ML estimates (not first-principles results).

We ran ML-DFT (r2SCAN) on ReRhSi₃ [Pbcn, #60] (temperature: 300) and found that its isotopically pure average lattice thermal conductivity at 300 K (r2SCAN, BTE) is 4.7 W/m-K.

We ran ML-r2SCAN+rVV10 on the BaSe₃ (100) (P4̄2₁m)/YCuO₂ (112̄2) (P6₃/mmc) interface (remark: this method failed a lab check) and found that its W_sep is 1.03 J/m^2.

We ran ML-DFT (r2SCAN) on a (0001) slab of Ti₂ZnN [P3̄m1, #164] and found that its E_surf is 1.20 J/m^2.

We ran ML-DFT (r2SCAN) on a (010) slab of Zr₂Co₃Ge₅ [Ibam, #72] and found that its work function is 4.28 eV.

We ran ML-r2SCAN with HSE06 band edges on N at the O position (N_O) in SrCa(CO₃)₂ [Pmc2₁, #26] (remark: further charges may be stable) and found that its (0/-1) CTL above the VBM is 2.88 eV.

We ran ML-DFT (r2SCAN) on Ga and Al on each other's sites in BeAl6Ga4GeN12 [C2] (charge: 0) and found that its formation energy of a close antisite pair is -0.16 eV.

When a dilute P impurity in Pd [Fm3̄m, #225] is calculated with ML-DFT (r2SCAN), the E_sol relative to the pure solute element is -0.94 eV.

We ran ML-DFT (r2SCAN) on crystalline Pb3WN4 on amorphous HfO2 (remark: a learned potential made the glass; this method failed a lab check) and found that its metal gate effective work function is 4.11 eV.